Machine-learning estimates, not calculations

1. La2O3 [P-3m1], Ag migration by the interstitial mechanism, hexagonal, charge 0: ML-estimated DFT-r2SCAN migration barrier 0.76 eV
2. β-Ga2O3 [C2/m], Ba on Ga's site next to interstitial vanadium (V, which isn't a vacancy): ML-DFT-HSE06 (remark: shallow levels aren't counted) ε(1+/0) − Ev 3.54 eV
3. monoclinic HfO2 [#14], lithium–lithium defect pair (Li_i–Li_i): ML-estimated DFT-HSE06 (remark: shallow levels aren't counted) Ec − ε(2+/0) 0.7 eV
4. zinc blende AsGa [#216], fluorine–silicon defect pair (F_i–Si_As): ML-predicted DFT-HSE06 association energy for Si_As[1-] + F_i[1-] ⇌ (Si_As-F_i)[2-] (> 0 is attractive) -0.26 eV
5. diamond cubic Si, silicon–molybdenum defect pair (Si_i–Mo_Si): estimated DFT-HSE06 association energy for Mo_Si[1+] + Si_i[0] ⇌ (Mo_Si-Si_i)[1+] (> 0 is attractive) 1.56 eV
6. cassiterite (O2Sn), tantalum–iron defect pair (Ta_Sn–Fe_Sn): ML-estimated DFT-HSE06 (remark: shallow levels aren't counted) Ec − ε(2+/1+) 2.26 eV
7. zinc-blende SiGe [F-43m], interstitial Na next to interstitial Na, an ordered alloy: estimated DFT-HSE06 association energy for EF at the VBM (> 0 is attractive) -0.27 eV
8. 4H-CSi, carbon–fluorine defect pair (C_i–F_Si): estimated DFT-HSE06 (remark: shallow levels aren't counted) Ec − ε(1+/0) 1.53 eV
9. h-BN [P63/mmc], C on B's site next to In on B's site: surrogate DFT-HSE06 association energy for C_B[1+] + In_B[0] ⇌ (C_B-In_B)[1+] (> 0 is attractive) 0.67 eV
10. Ge [Fd-3m], Se migration by the vacancy mechanism, diamond-cubic, on Ge's site, paired with a vacancy of Ge, charge +1: estimated DFT-r2SCAN migration barrier 1.38 eV
11. low quartz (O2Si), sodium–lithium defect pair (Na_i–Li_i): ML-DFT-HSE06 association energy for Li_i[1+] + Na_i[1+] ⇌ (Li_i-Na_i)[2+] (> 0 is attractive) -1.1 eV
12. α-CaF2, beryllium–tungsten defect pair (Be_i–W_Ca): ML-DFT-HSE06 (remark: shallow levels aren't counted) ε(2-/3-) − Ev 9.43 eV